Approximate values from a learned model for known or invented materials (not first-principles results):

Calculations on V2Mo2Al3 (R-3m) with ML-DFT-PBEsol yield an intrinsic resistivity at 300 K of 39.4 μΩ cm.
With ML-DFT-r2SCAN, we obtain for TmCuAl (P-62m) an intrinsic resistivity at 300 K of 27.1 μΩ cm.
With ML-DFT-r2SCAN, we obtain for trigonal HfSiSn (P-3m1, #164) an intrinsic resistivity at 300 K of 19.2 μΩ cm.
With ML-DFT-r2SCAN, we obtain for tetragonal Ba2ZnIn7 (P4mm, #99) an intrinsic resistivity at 300 K of 25.4 μΩ cm.
With ML-DFT-PBEsol, we obtain for cubic LiFe3C (Pm-3m, #221) an intrinsic resistivity at 300 K of 48 μΩ cm.
Calculations on tetragonal Th2Al (I4/mcm, #140) with ML-DFT-r2SCAN yield an intrinsic resistivity at 300 K of 44.9 μΩ cm.
Calculations on tetragonal MgNiGe (P4/nmm, #129) with ML-DFT-r2SCAN yield an intrinsic resistivity at 300 K of 16.8 μΩ cm.
With ML-DFT-PBEsol, we obtain for triclinic Ba8Ca3MgCu2Si (P1, #1) an intrinsic resistivity at 300 K of 153 μΩ cm.
Calculations on tetragonal LiCuAs (I-4, #82) with ML-DFT-r2SCAN yield an intrinsic resistivity at 300 K of 21.0 μΩ cm.
Calculations on orthorhombic Ge24Se5 (Imm2, #44) with ML-DFT-r2SCAN yield an intrinsic resistivity at 300 K of 77 μΩ cm.
Calculations on HfNb3Ga2C2 (P3m1) with ML-DFT-r2SCAN yield an intrinsic resistivity at 300 K of 29.9 μΩ cm.
Calculations on cubic InAu3 (Pm-3m, #221) with ML-PBEsol + SOC yield an intrinsic resistivity at 300 K of 9.7 μΩ cm.
Calculations on monoclinic Li2In3Te2Os6Pt5 (P21, #4) with ML-DFT-r2SCAN yield an intrinsic resistivity at 300 K of 55 μΩ cm.
With ML-DFT-r2SCAN, we obtain for hexagonal Cs3Sn3Pd8Rh (P63mc, #186) an intrinsic resistivity at 300 K of 42.6 μΩ cm.
With ML-DFT-r2SCAN, we obtain for tetragonal Hf2CN (P4/mmm, #123) an intrinsic resistivity at 300 K of 12.3 μΩ cm.
Calculations on monoclinic ScInCo4Pt12 (C2/m, #12) with ML-DFT-r2SCAN yield an intrinsic resistivity at 300 K of 23.7 μΩ cm.
Calculations on tetragonal KRb3Ag2As8Au6 (I4/mmm, #139) with ML-DFT-r2SCAN yield an intrinsic resistivity at 300 K of 52 μΩ cm.
With ML-DFT-r2SCAN, we obtain for tetragonal CuSb2Pd8Rh (P-4m2, #115) an intrinsic resistivity at 300 K of 22.2 μΩ cm.
Calculations on orthorhombic BaV5Sn3 (Cmcm, #63) with ML-DFT-PBEsol yield an intrinsic resistivity at 300 K of 157 μΩ cm.
With ML-DFT-r2SCAN, we obtain for tetragonal Sc4ZrO4 (I4/m, #87) an intrinsic resistivity at 300 K of 54 μΩ cm.
With ML-DFT-r2SCAN, we obtain for BaCaIn4Ga2Ge2 (Imm2) an intrinsic resistivity at 300 K of 45.9 μΩ cm.
With ML-DFT-r2SCAN, we obtain for tetragonal TaTiMnSi2 (I41/amd, #141) an intrinsic resistivity at 300 K of 55 μΩ cm.
Calculations on MoLiB (Pnma) with ML-DFT-r2SCAN yield an intrinsic resistivity at 300 K of 29.5 μΩ cm.
Calculations on tetragonal Ba2LaPt (P4/nmm, #129) with ML-DFT-r2SCAN yield an intrinsic resistivity at 300 K of 55 μΩ cm.